Provenance: each value below was estimated by a machine-learned model emulating the named method, and none was calculated or measured. Some random noise has been added.

Result for the Bi-on-O substitution and Cd substituting for Sn side by side in SnO (P4/nmm), estimated HSE06 level, binding energy (separated minus paired, all defects neutral): 0.7 eV.
The neutral binding energy (referenced to the two isolated neutral defects, positive if pairing is favoured) that estimated HSE06 assigns to the first-neighbour pair formed by P occupying one S site and the W monovacancy in monolayer WS2 is about 1.3 eV.
Estimated HSE06 predicts the defect binding energy (pair and separate parts all uncharged, positive means bound) for the first-neighbour pair formed by substitutional Br on the O site and the S_i defect in wurtzite BeO to be about 4.5 eV.
As for one Bi atom in place of a host In atom and an extra Mn atom between lattice sites in adjacent positions in the zinc-blende InP lattice, the pair stabilization energy (energy saved by combining two neutral defects into a neutral complex) with estimated HSE06 comes out at 1.0 eV.
Method: estimated HSE06; property: association energy (energy released on pairing, with all species neutral); structure: the nearest-neighbour pair of Au on the Mo sublattice and one Cl atom adsorbed on the sheet in monolayer MoS2; value: 1.69 eV.
Note on substitutional Se on the N site in the first coordination shell of one vanadium atom in place of a host Al atom in AlN (P63mc): neutral-pair binding energy (positive when the pair is more stable than its separate neutral parts) with estimated HSE06 is about -0.1 eV.
For the nearest-neighbour configuration of a single Y vacancy and the Sb_O substitutional defect in bixbyite Y2O3 (remark: all defects neutral), the defect-defect binding energy at the estimated HSE06 level of theory is 7.07 eV.
Within the estimated HSE06 approximation, the binding energy (cost of moving the two defects far apart, all species neutral) for a defect pair in rutile TiO2 with interstitial O next to the Pt_i defect takes the value about 2.2 eV.
